Pnma Ca2Sn(101)/Fddd RuGa2(111) heterojunction; ML-r²SCAN+rVV10 with HSE06 band edges; valence band offset of Ca2Sn with respect to RuGa2 -0.34 eV
P4/nmm WO3(001)/P63mc ZnO(11-20) heterojunction; ML-r²SCAN+rVV10 with HSE06 band edges; valence band offset of WO3 with respect to ZnO -1.50 eV
Fm-3m NaCl(100)/Fm-3m MgS(100) heterojunction; ML-r²SCAN+rVV10 with HSE06 band edges; valence band offset of NaCl with respect to MgS -2.38 eV
F-43m ErNiSb(110)/R-3 Ba2BiSbO6(01-12) heterojunction; ML-r²SCAN+rVV10 with HSE06 band edges (remark: 4f levels left out); valence band offset of ErNiSb with respect to Ba2BiSbO6 1.89 eV
Fm-3m SrS(100)/R-3c TeO3(12-32) heterojunction; ML-r²SCAN+rVV10 with HSE06 band edges; valence band offset of SrS with respect to TeO3 2.19 eV
Pm-3m RbMnF3(100)/P-43m Cu3TaTe4(110) heterojunction; ML-r²SCAN+rVV10 with HSE06 band edges; valence band offset of RbMnF3 with respect to Cu3TaTe4 -1.71 eV
I23 Bi12GeO20(110)/P-3m1 BaMg2P2(10-11) heterojunction; ML-r²SCAN+rVV10 with HSE06 band edges; valence band offset of Bi12GeO20 with respect to BaMg2P2 -1.87 eV
Pm-3m KZnF3(110)/P63/mmc MoSe2(0001) heterojunction; ML-r²SCAN+rVV10 with HSE06 band edges; valence band offset of KZnF3 with respect to MoSe2 -3.79 eV
P63/mmc BaNiO3(11-20)/Fm-3m GeTe(100) heterojunction; ML-r²SCAN+rVV10 with HSE06 band edges; valence band offset of BaNiO3 with respect to GeTe -3.02 eV
Pnna GeAsSe(001)/Fm-3m MnS(100) heterojunction; ML-r²SCAN+rVV10 with HSE06 band edges; valence band offset of GeAsSe with respect to MnS -1.06 eV
Fm-3m NiO(100) on Pm-3m BaSnO3(110), fit 3; ML-r²SCAN+rVV10 with HSE06 band edges; valence band offset of NiO with respect to BaSnO3 1.59 eV
P-4m2 AlInP2(001) [zincblende (100)]/F-43m ZnS(110) heterojunction; ML-r²SCAN+rVV10 with HSE06 band edges; valence band offset of AlInP2 with respect to ZnS 0.74 eV
F-43m InSb(110)/P42/mnm SnO2(110) heterojunction, fit 2; ML-r²SCAN+rVV10 with HSE06 band edges; valence band offset of InSb with respect to SnO2 3.05 eV
Im-3 IrAs3(110) on F-43m SiGe(110); ML-r²SCAN+rVV10 with HSE06 band edges; valence band offset of IrAs3 with respect to SiGe 0.54 eV
I41/amd TaBO4(100)/P-3m1 BaMg2As2(10-11) heterojunction; ML-r²SCAN+rVV10 with HSE06 band edges; valence band offset of TaBO4 with respect to BaMg2As2 -4.22 eV
Pm-3m Ca3PN(100)/F-43m GaAs(111)B heterojunction, fit 3; ML-r²SCAN+rVV10 with HSE06 band edges; valence band offset of Ca3PN with respect to GaAs 0.07 eV
P-43m Cu3TaTe4(100)/Fm-3m RbF(100) heterojunction; ML-r²SCAN+rVV10 with HSE06 band edges; valence band offset of Cu3TaTe4 with respect to RbF 3.55 eV
R-3m Ge4As2Te7(0001)/P21 Te2O5(001) heterojunction; ML-r²SCAN+rVV10 with HSE06 band edges; valence band offset of Ge4As2Te7 with respect to Te2O5 3.13 eV
P-3m1 Ba5Nb4O15(0001)/Fd-3m Ge(110) heterojunction, fit 2; ML-r²SCAN+rVV10 with HSE06 band edges; valence band offset of Ba5Nb4O15 with respect to Ge -2.20 eV
P-3m1 CaCd2As2(0001) on Fm-3m BaO(100); ML-r²SCAN+rVV10 with HSE06 band edges; valence band offset of CaCd2As2 with respect to BaO 2.05 eV
P63mc PbI2(0001) [4H polytype]/Fm-3m Na2S(111) heterojunction; ML-r²SCAN+rVV10 with HSE06 band edges; valence band offset of PbI2 with respect to Na2S -1.66 eV
P-4m2 InGaP2(100) [zincblende (110)] on Pnma SrH2(100); ML-r²SCAN+rVV10 with HSE06 band edges; valence band offset of InGaP2 with respect to SrH2 1.76 eV
Fm-3m SrF2(110) on Pnma GeS(100); ML-r²SCAN+rVV10 with HSE06 band edges; valence band offset of SrF2 with respect to GeS -4.16 eV
Fm-3m PbSe(110)/P63/mmc WS2(0001) heterojunction; ML-r²SCAN+rVV10 with HSE06 band edges; valence band offset of PbSe with respect to WS2 0.68 eV